Approximate values from a learned model for known or invented materials:

crystal; symmetry; system; method; ionization energy [eV]
PbS3Si(100) surface; P21/c; from the bulk band edges; ML-HSE06; 6.20
Ca3MgCdO5; P1; (111) surface, from the bulk band edges; ML-r2SCAN; 4.57
Al2SSi(001) surface; I-42d; from the bulk band edges; ML-r²SCAN+rVV10; 5.73
AlBeNO3Si(001) surface; Pca21; from the bulk band edges; ML-HSE06; 8.24
Ge4S3Te(010) surface; Pmn21; from the bulk band edges; ML-HSE06; 4.74
Pb3Cu2VO9; C2/m; (100) surface, from the bulk band edges; ML-r²SCAN+U; 5.65
CaO6Sn2Sr(010) surface; Pmn21; from the bulk band edges; ML-HSE06; 7.56
SrAg2O2; I41/amd; (100) surface, from the bulk band edges; ML-r2SCAN; 4.24
BaMnS5Y2(101) surface; I4/mcm; from the bulk band edges; ML-HSE06; 5.58
Zn2SiS2; Imm2; (100) surface, from the bulk band edges; ML-r2SCAN; 5.37
Bi2FGdO4(001) surface; P4/mmm; from the bulk band edges; ML-HSE06; 6.68
AlFO3Se(201) surface; Pnma; from the bulk band edges; ML-r2SCAN; 8.20
Al2Ca2HNbS13Si3(001) surface; P21/m; from the bulk band edges; ML-HSE06; 6.76
Br2O4Pb5(010) surface; Ibam; from the bulk band edges; ML-HSE06; 6.06
Al6O11Sn(001) surface; C2/m; from the bulk band edges; ML-r2SCAN; 8.15
O8PdRe2(001) surface; Fddd; from the bulk band edges; ML-r2SCAN; 7.56
C8H6AgN3(011) surface; P21/c; from the bulk band edges; ML-r2SCAN; 5.40
Ba5Bi2S6Se2(001) surface; P1; from the bulk band edges; ML-r²SCAN+rVV10; 4.56
PbVOF4; Fdd2; (100) surface, from the bulk band edges; ML-HSE06; 7.68
Ba2SnSrTe4(001) surface; P2/m; from the bulk band edges; ML-r²SCAN+rVV10; 3.40
TaVFe2SbO10; P42nm; (110) surface, from the bulk band edges; ML-HSE06; 8.00
AlMnS7Y3(10-10) surface; P63; from the bulk band edges; ML-r2SCAN; 5.35
B2Gd4O10Zn(001) surface; P21/c; from the bulk band edges; ML-HSE06; 6.57
VO(AsO4); Pnma; (013) surface, from the bulk band edges; ML-HSE06; 9.47